Estimated by a model fitted to DFT

| crystal | method | remark | result |
|---|---|---|---|
| Pm-3m Ti3InN(100) on R-3m GaGeTe(0001) | surrogate r2SCAN+rVV10 | this method failed a lab check: work of separation | work of separation per unit area 1.12 J/m² |
| film of Nb4AlC3(0001) [P63/mmc] on VIr3(111) [Pm-3m] | surrogate r2SCAN+rVV10 | - | work of separation per unit area 5.53 J/m² |
| film of MgRh2O4(110) [Fd-3m] on LiI(110) [Fm-3m] | surrogate r2SCAN+rVV10 | - | work of separation per unit area 1.48 J/m² |
| P4/nmm PaAs2(001) on R-3m PdCoO2(01-15) | surrogate r2SCAN+rVV10 | - | work of separation per unit area 2.69 J/m² |
| film of TaB2(10-11) [P6/mmm] on HfMo2(110) [Fd-3m] | surrogate r2SCAN+rVV10 | - | work of separation per unit area 4.41 J/m² |
| Ir(111) on NiSi(111) (MnP structure) | surrogate r2SCAN+rVV10 | this method has passed no lab check, and failed one on pairs that react | interface separation energy 4.37 J/m² |
| film of LiPd(0001) [P-6m2] on ZnP2(001) [P43212] | surrogate r2SCAN+rVV10 | this method failed a lab check: work of separation | work of separation per unit area 1.64 J/m² |
| film of ZrN(100) [Fm-3m] on Li3Sb(100) [Fm-3m] | surrogate r2SCAN+rVV10 | this method failed a lab check: work of separation | work of separation per unit area 1.43 J/m² |
| film of VIr3(111) [Pm-3m] on RuAl(111) [Pm-3m] | surrogate r2SCAN+rVV10 | - | work of separation per unit area 4.74 J/m² |
| film of TiO(20-1) [C2/m] on SrZrO3(100) [Pm-3m] | surrogate r2SCAN+rVV10 | this method failed a lab check: work of separation | work of separation per unit area 2.32 J/m² |
| film of Ti8C5(01-12) [R-3m] on NbC(100) [Fm-3m] | surrogate r2SCAN+rVV10 | - | work of separation per unit area 4.44 J/m² |
| film of Ru7B3(11-20) [P63mc] on PbBr2(101) [Pnma] | surrogate r2SCAN+rVV10 | this method failed a lab check: work of separation | work of separation per unit area 1.36 J/m² |
| film of MgS(100) [Fm-3m] on Cr2O3(01-12) [R-3c] | surrogate r2SCAN+rVV10 | - | work of separation per unit area 1.77 J/m² |
| Pm-3m Sr3SnO(110) on Pnma ScAlO3(001) | surrogate r2SCAN+rVV10 | this method failed a lab check: work of separation | work of separation per unit area 0.96 J/m² |
| I-42m V3S(110) on P213 RhSi(100) | surrogate r2SCAN+rVV10 | - | work of separation per unit area 2.91 J/m² |
| film of Sb2Te2Se(0001) [R-3m] on Ba2ZrS4(001) [I4/mmm] | surrogate r2SCAN+rVV10 | - | work of separation per unit area 0.33 J/m² |
| film of CuAu(001) [P4/mmm] on Cs(111) [Im-3m] | surrogate r2SCAN+rVV10 | - | work of separation per unit area 1.01 J/m² |
| film of PdTe(10-10) [P63/mmc] on Cu3TaSe4(110) [P-43m] | surrogate r2SCAN+rVV10 | this method failed a lab check: work of separation | work of separation per unit area 0.65 J/m² |
| film of Ti2O(01-11) [P-3m1] on YAg(100) [Pm-3m] | surrogate r2SCAN+rVV10 | - | work of separation per unit area 2.29 J/m² |
| film of OsAl2(101) [I4/mmm] on HfGeO4(112) [I41/a] | surrogate r2SCAN+rVV10 | - | work of separation per unit area 2.35 J/m² |
| P63/mmc Hf(10-11) on P4/mbm Nb3B2(100) | surrogate r2SCAN+rVV10 | - | work of separation per unit area 4.5 J/m² |
| film of Cu(100) [Fm-3m] on PdCu3(110) [Pm-3m] | surrogate r2SCAN+rVV10 | - | work of separation per unit area 3.57 J/m² |
| Pbca HfO2(010) on P63/mmc Li3P(0001) | surrogate r2SCAN+rVV10 | - | work of separation per unit area 1 J/m² |
| Pnma LaAsTe(001) on Fm-3m BaF2(111) | surrogate r2SCAN+rVV10 | - | work of separation per unit area 0.75 J/m² |
| film of ErMg(111) [Pm-3m] on InSb(111)A [F-43m] | surrogate r2SCAN+rVV10 | this method failed a lab check: work of separation | work of separation per unit area 2.26 J/m² |
| F-43m AlAs(100) on Fd-3m ZnGa2O4(100) | surrogate r2SCAN+rVV10 | - | work of separation per unit area 3.13 J/m² |
| film of MgI2(0001) [P-3m1] on Ba2ZnN2(001) [I4/mmm] | surrogate r2SCAN+rVV10 | - | work of separation per unit area 0.35 J/m² |
| Pm-3m Ti3InN(100) on P-3m1 PtS2(0001) | surrogate r2SCAN+rVV10 | this method failed a lab check: work of separation | work of separation per unit area 2.33 J/m² |
| film of CaF2(111) [Fm-3m] on MgPSe3(0001) [R-3] | surrogate r2SCAN+rVV10 | - | work of separation per unit area 0.32 J/m² |
| Sn(100) on a Sn-ended 211 MAX-type Zr2SnC(0001) substrate | surrogate r2SCAN+rVV10 | this method has passed no lab check, and failed one on pairs that react | interface separation energy 1.52 J/m² |
| film of Ta(110) [Im-3m] on TmIn3(111) [Pm-3m] | surrogate r2SCAN+rVV10 | - | work of separation per unit area 3.1 J/m² |
| film of Ti(10-11) [P63/mmc] on Ti3AlC2(0001) [P63/mmc] | surrogate r2SCAN+rVV10 | - | work of separation per unit area 4.06 J/m² |